Surrogate-model predictions

estimated r²SCAN+rVV10 gives the RuB2 (210)–Na (110) interface (remark: this method has passed no lab check, and failed one on pairs that react) an ideal work of separation of 1.8 J/m^2.
estimated r²SCAN+rVV10 gives TaB (010) (Cmcm) on a MoO2 (100) (P42/mnm) substrate an ideal work of separation of 3.5 J/m^2.
estimated r²SCAN+rVV10 predicts that F-43m InP(111)A on R-3m GaGeTe(0001) has an ideal work of separation of 0.3 J/m^2.
estimated r²SCAN+rVV10 predicts that Y4C5 (110) (Pbam) on a FePt (100) (P4/mmm) substrate has an ideal work of separation of 3 J/m^2.
estimated r²SCAN+rVV10 gives Cu (100) (Fm-3m) on an AlB2 (0001) (P6/mmm) substrate an ideal work of separation of 3.5 J/m^2.
estimated r²SCAN+rVV10 predicts that DyH2 (111) (Fm-3m) on an Er (0001) (P63/mmc) substrate has an ideal work of separation of 2.1 J/m^2.
estimated r²SCAN+rVV10 gives VP (10-10) (P63/mmc) on a CaSc2O4 (001) (Pnma) substrate (remark: this method failed a lab check: work of separation) an ideal work of separation of 1 J/m^2.
estimated r²SCAN+rVV10 predicts that BaSiO3 (001) (P212121) on a SnO2 (100) (P42/mnm) substrate has an ideal work of separation of 1.1 J/m^2.
estimated r²SCAN+rVV10 predicts that K3Bi (0001) (P63/mmc) on a ZnRh2O4 (111) (Fd-3m) substrate has an ideal work of separation of 1.9 J/m^2.
estimated r²SCAN+rVV10 gives P-6m2 WC(11-20) on Fd-3m LaNi2(100) an ideal work of separation of 3.8 J/m^2.
estimated r²SCAN+rVV10 gives CaF2 (111) (Fm-3m) on a FeF2 (001) (P42/mnm) substrate an ideal work of separation of 0.9 J/m^2.
estimated r²SCAN+rVV10 predicts that TiRu (100) (Pm-3m) on a MoC (11-20) (P-6m2) substrate has an ideal work of separation of 4.6 J/m^2.
estimated r²SCAN+rVV10 gives Ir(111) on Si-ended Ti3SiC2(0001) (312 MAX structure) (remark: this method has passed no lab check, and failed one on pairs that react) an ideal work of separation of 4.9 J/m^2.
estimated r²SCAN+rVV10 gives Fm-3m Mg2Si(110) on P63mc ZnO(10-10) an ideal work of separation of 1.5 J/m^2.
estimated r²SCAN+rVV10 predicts that Nb3B2 (110) (P4/mbm) on a Na (110) (Im-3m) substrate has an ideal work of separation of 1.6 J/m^2.
estimated r²SCAN+rVV10 gives TaRu (101) (P4/mmm) on a Ti5Se4 (110) (I4/m) substrate an ideal work of separation of 2 J/m^2.
estimated r²SCAN+rVV10 predicts that Fm-3m HoS(100) on I-4 Cu2ZnSnS4(100) (remark: this method failed a lab check: work of separation) has an ideal work of separation of 1.3 J/m^2.
estimated r²SCAN+rVV10 gives P42/nmc HgI2(001) on P42/mnm MnF2(100) an ideal work of separation of 0.2 J/m^2.
estimated r²SCAN+rVV10 predicts that Sn (110) (I41/amd) on a Th (100) (Fm-3m) substrate has an ideal work of separation of 2.2 J/m^2.
estimated r²SCAN+rVV10 gives ScAl3 (111) (Pm-3m) on a ScRh3 (110) (Pm-3m) substrate an ideal work of separation of 4.5 J/m^2.
estimated r²SCAN+rVV10 gives P4/mbm YB4(100) on P6/mmm YSi2(11-20) an ideal work of separation of 2.9 J/m^2.
estimated r²SCAN+rVV10 gives BaTiO3 (11-20) (R3m) on a SnO2 (100) (P42/mnm) substrate an ideal work of separation of 1.5 J/m^2.
estimated r²SCAN+rVV10 predicts that R-3m CdCl2(0001) on Pmn21 Ag3PSe4(010) has an ideal work of separation of 0.2 J/m^2.
estimated r²SCAN+rVV10 gives Im-3m Mo(100) on P6/mmm LaCu2(0001) an ideal work of separation of 3.8 J/m^2.
estimated r²SCAN+rVV10 predicts that PdCu3 (100) (Pm-3m) on a ZnSiN2 (010) (Pna21) substrate (remark: this method failed a lab check: work of separation) has an ideal work of separation of 2.2 J/m^2.
estimated r²SCAN+rVV10 gives TaB2 (0001) (P6/mmm) on a LaGaO3 (100) (Pnma) substrate (remark: this method failed a lab check: work of separation) an ideal work of separation of 2.9 J/m^2.
estimated r²SCAN+rVV10 gives LiPd (0001) (P-6m2) on an AlPO4 (0001) (P3121) substrate (remark: this method failed a lab check: work of separation) an ideal work of separation of 2.2 J/m^2.
estimated r²SCAN+rVV10 predicts that Nb3Pt (100) (Pm-3n) on a TaSb2 (001) (C2/m) substrate has an ideal work of separation of 3.8 J/m^2.
estimated r²SCAN+rVV10 gives I4/mcm Hf2Ge(211) on P63/mmc Cd(0001) an ideal work of separation of 1.9 J/m^2.
estimated r²SCAN+rVV10 gives YSi2 (101) (I41/amd) on a ScPd3 (100) (Pm-3m) substrate an ideal work of separation of 3.4 J/m^2.
estimated r²SCAN+rVV10 predicts that TaNi2 (110) (I4/mmm) on a Co2MnSi (110) (Fm-3m) substrate has an ideal work of separation of 4.5 J/m^2.
estimated r²SCAN+rVV10 predicts that Ti2C (111) (Fd-3m) on a V3B2 (110) (P4/mbm) substrate has an ideal work of separation of 5.7 J/m^2.